Estimated by a model fitted to DFT

wurtzite ZnO, substitutional N on the O sublattice beside Lu in place of one Zn atom by estimated HSE06 -> reaction energy gain for Lu_Zn(+1) + N_O(-1) → Lu_Zn–N_O(0) 0.67 eV
diamond cubic Si, In_Si-Pd_Si complex by ML-estimated HSE06 (remark: shallow levels aren't counted) -> (0/-1) level measured from the valence band maximum 0.76 eV
4H-SiC, Sn at a C site paired with the Si vacancy by surrogate HSE06 -> energy released by the reaction Sn_C(+2) + v_Si(0) → Sn_C–v_Si(+2) 4.95 eV
Hf0.5Zr0.5O2 in hafnia's polar orthorhombic form, with Hf and Zr in alternate (001) planes, complex of Be in place of one Zr atom and Ta substituting for Hf by surrogate HSE06 (remark: shallow levels aren't counted) -> charge transition level (+1/0) below the conduction band minimum 4.45 eV
molybdenite (MoS2) [P63/mmc], Nb_Mo substitution beside copper at a molybdenum site by estimated HSE06 (remark: shallow levels aren't counted) -> position of the -1/-2 level above the VBM 0.66 eV
InGaZnO4 [P2/m], B on In's site next to interstitial K, an ordered alloy by surrogate HSE06 -> energy lowering upon pairing, B_In(+1) + K_i(+1) → B_In–K_i(+2) 0.34 eV
ZrO2 [P21/c], vanadium migration by the interstitial mechanism, monoclinic, charge +3 by ML-predicted r2SCAN -> migration barrier 2.31 eV
monoclinic HfO2 [P21/c], In_Hf-Li_Hf pair by ML-predicted HSE06 -> binding energy of the -4 complex -0.49 eV
zinc-blende GaAs, Zn at a Ga site next to a F atom at an interstitial site by estimated HSE06 -> binding energy (positive if they attract) (Fermi level at mid-gap) -0.35 eV
beta-Ga2O3, substitutional Mo on the Ga sublattice beside Cl at an O site by ML-estimated HSE06 -> pair binding energy for a Fermi level at the host's own trapped hole's level -1.36 eV
cubic In2O3, Mg atom occupying an In site next to interstitial O by ML-HSE06 -> binding energy (positive if they attract) (between neutral defects) 1.4 eV
diamond-cubic Ge [Fd-3m], Te on Ge's site next to interstitial N by ML-estimated HSE06 -> binding energy (positive if they attract) (Fermi level at mid-gap) 0.92 eV
rutile SnO2 [P42/mnm], Ga on Sn's site next to Mo on Sn's site by ML-predicted HSE06 (remark: shallow levels aren't counted) -> +1/0 level relative to the VBM 2.5 eV
rhombohedral LaAlO3, nearest-neighbor pair of In in place of one Al atom and F substituting for O by ML-HSE06 -> binding energy when E_F lies at the valence band's top 0 eV
HfSiO4 [I41/amd], tantalum atom occupying a hafnium site next to the oxygen vacancy by ML-predicted HSE06 (remark: shallow levels aren't counted) -> distance of the -3/-4 level below the conduction band 0.21 eV
bixbyite Y2O3, P_Y-Fe_i pair by ML-HSE06 -> defect-pair binding energy for P_Y(-3) + Fe_i(0) → P_Y–Fe_i(-3) 1.83 eV